Properties predicted by machine learning for real and hypothetical materials:

ML-r2SCAN+rVV10 with HSE06 band edges gives 4H SiC(10-10) covered by tetragonal ZrSiO4(100) a valence band step from SiC to ZrSiO4 of -3.3 eV.